Machine-learning estimates, not calculations

[ML-r2SCAN+rVV10] Fm-3m ErSb(100) on P63/mmc Mg(10-10): ideal work of separation (W_sep) = 1.11 J/m2
[ML-r2SCAN+rVV10] trigonal HfTe2(0001)/cubic V3Sn(100) interface: ideal work of separation (W_sep) = 1.28 J/m2
[ML-r2SCAN+rVV10] I-42d CuInS2(110) on Pm-3m TlBr(110): ideal work of separation (W_sep) = 0.58 J/m2
[ML-r2SCAN+rVV10] 413 MAX phase AlTi4N3(0001)/orthorhombic Mo2C(010) interface: ideal work of separation (W_sep) = 5.08 J/m2
[ML-r2SCAN+rVV10] F-43m GaAs(100) on Cmce BaB2Se6(001): ideal work of separation (W_sep) = 0.32 J/m2
[ML-r2SCAN+rVV10] trigonal Ta2C(01-11)/rhombohedral HgIn(10-14) interface: ideal work of separation (W_sep) = 2.1 J/m2
[ML-r2SCAN+rVV10] Cmcm NiB(110) on P6/mmm TaB2(0001): ideal work of separation (W_sep) = 4.88 J/m2
[ML-r2SCAN+rVV10] P-31m Ta2N(10-10) on Fm-3m YSe(100): ideal work of separation (W_sep) = 1.81 J/m2
[ML-r2SCAN+rVV10] Fm-3m Co2MnGe(110) on F-43m BAs(110) (remark: this method failed a lab check: work of separation): ideal work of separation (W_sep) = 2.49 J/m2
[ML-r2SCAN+rVV10] marcasite-type CuSe2(010)/hexagonal BaAg5(11-21) interface: ideal work of separation (W_sep) = 1.57 J/m2
[ML-r2SCAN+rVV10] cubic CeO2(111)/rhombohedral ZnPdF6(0001) interface: ideal work of separation (W_sep) = 0.86 J/m2
[ML-r2SCAN+rVV10] Fddd TiGe2(010) on Im-3m Mo(110): ideal work of separation (W_sep) = 3.77 J/m2